These calculated values have been blurred a little, so none is exact

Within approximate HSE06, Li on Al's site next to Zn on Al's site in wurtzite AlN (P63mc) is found to have a ε(-2/-3) − E_V of 3.03 eV.

A magnesium atom occupying a silicon site beside fluorine replacing a carbon atom in 4H-SiC (P63mc) was studied in approximate HSE06, where its binding energy with the Fermi level at the conduction band's bottom equals 2.08 eV.

Sr on La's site next to Sr on La's site in rhombohedral perovskite LaAlO3 was studied in approximate HSE06, where its binding energy associated with Sr_La(0) + Sr_La(0) → Sr_La–Sr_La(0) equals 0.17 eV.

Strontium at a hafnium site next to titanium substituting for hafnium in HfZrO4 (Pc) (an ordered alloy) was studied in approximate HSE06 (remark: the host may rearrange around Sr_Hf–Ti_Hf(+1); a lower state of Sr_Hf–Ti_Hf(+1) may be missing; the host may rearrange around Sr_Hf(+1)), where its binding energy associated with Sr_Hf(+1) + Ti_Hf(0) → Sr_Hf–Ti_Hf(+1) equals 0.89 eV.

Mg at an Al site beside C at an O site in α-Al2O3 was studied in approximate HSE06, where its depth of the -1/-2 level below the CBM equals 3.48 eV.

Within approximate HSE06, Li at an interstitial site immediately neighbouring Cu substituting for Zn in wurtzite ZnO is found to have a binding energy evaluated at the conduction band's bottom of 1.18 eV.

A complex of H at an interstitial site and one F atom in place of a host O atom at nearest-neighbour separation in alpha-quartz SiO2 was studied in approximate HSE06, where its complex binding energy for total charge +2 equals -0.8 eV.

Ti substituting for Zr beside substitutional Ga on the Zr sublattice in monoclinic ZrO2 was studied in approximate HSE06 (remark: the host may rearrange around Ga_Zr–Ti_Zr(+2); the host may rearrange around Ga_Zr(+1)), where its charge-conserving binding energy for Ga_Zr(+1) + Ti_Zr(+1) → Ga_Zr–Ti_Zr(+2) equals 0.22 eV.

Within approximate HSE06, an O vacancy beside a Be vacancy in wurtzite BeO (P63mc) is found to have a binding energy for E_F pinned at mid-gap of 2.43 eV.

An extra, interstitial F atom in wurtzite GaN (P63mc) was studied in approximate HSE06 (remark: F_i can rearrange into a lower defect), where its transition level below conduction band (+1/-1) equals 2.27 eV.

A complex of a Pt atom occupying a Si site and a C_i interstitial in silicon was studied in approximate HSE06 (remark: Pt_Si–C_i can rearrange into a lower defect), where its binding energy for Pt_Si(-1) + C_i(0) → Pt_Si–C_i(-1) equals 2.14 eV.

Fe migration by the interstitial mechanism in AlAs (F-43m) (zinc-blende, charge 0, unpaired electrons: 2) was studied in approximate r2SCAN, where its rate-limiting migration barrier (in all three dimensions) equals 0.57 eV.

The 1NN complex of Mg at a site normally held by Hf with the Ba-on-Hf substitution in monoclinic HfO2 was studied in approximate HSE06 (remark: the host may rearrange around Ba_Hf–Mg_Hf(-2)), where its E_C − ε(-2/-4) equals 3.38 eV.

Within approximate HSE06, a nearest-neighbor pair of Ge at a La site and F on the O site in hexagonal La2O3 (P-3m1) is found to have a transition level above valence band (+2/0) of 3.66 eV.

Within approximate HSE06, a complex of C occupying one Ge site and substitutional Bi on the Ge site at nearest-neighbour separation in germanium is found to have an association energy for Bi_Ge(+1) + C_Ge(0) + 2 e⁻ → Bi_Ge–C_Ge(-1) of 0.06 eV.

Within approximate r2SCAN, Mg_Ti with a neighbouring V_Ti in TiC (Fm-3m) (rock-salt) (remark: The search reached its limit of time before it had tried every likely hop, so a lower path is likelier than usual; In r2SCAN the search met a form with two or more host atoms on other elements' sites, 3.7 eV under the path's top; The C atoms round a vacancy of Ti can bond to each other in many ways, of which a search meets only some) is found to have a migration enthalpy (in all three dimensions) of 6.56 eV.

N on S's site next to N on S's site in bulk 2H-MoS2 was studied in approximate HSE06 (remark: N_S–N_S(-2) has its parts in two layers), where its 0/-2 thermodynamic level (from VBM) equals 0.96 eV.

The interstitial Ta atom [+2] in orthorhombic Si2N2O (unpaired electrons: 3) was studied in approximate r2SCAN, where its hopping barrier for long-range diffusion (along [0 0 1]) equals 1.21 eV.

The Al_Ga substitutional defect immediately neighbouring the Al_Ga substitutional defect in InGaZnO4 (P2/m) (an ordered alloy) was studied in approximate HSE06, where its energy gain upon Al_Ga(0) + Al_Ga(0) → Al_Ga–Al_Ga(0) equals 0.04 eV.

The nearest-neighbour pair of a vacant Ge site and one H atom in an interstitial position in quartz-type GeO2 was studied in approximate HSE06 (remark: v_Ge–H_i(-3) may not be converged; v_Ge–H_i can rearrange into a lower defect; v_Ge(-4) may not be converged; v_Ge can rearrange into a lower defect), where its association energy for v_Ge(-4) + H_i(+1) → v_Ge–H_i(-3) equals 4.41 eV.

B on Mg's site in rock-salt MgO was studied in approximate HSE06 (remark: some electrons of B_Mg(-2) may be the host's own), where its transition level below conduction band (-1/-2) equals 0.1 eV.

Within approximate HSE06, the P_C-H_i pair in C (Fd-3m) (remark: P_C–H_i(+2) is lower with its parts further apart) is found to have a Fermi-level-dependent binding energy at the valence band's top of -1.04 eV.

F on O's site next to N on O's site in anatase TiO2 was studied in approximate HSE06 (remark: F_O–N_O(+8) may not be converged; F_O–N_O(+6) has rearranged away from the named sites; F_O–N_O(+6) may not be converged), where its +8/+6 level, VBM-referenced equals 0.8 eV.

Within approximate HSE06, a nearest-neighbor pair of a Sb_Sn substitution and antimony substituting for tin in rutile SnO2 (P42/mnm) is found to have an equilibrium binding energy at the valence band's top of 0.2 eV.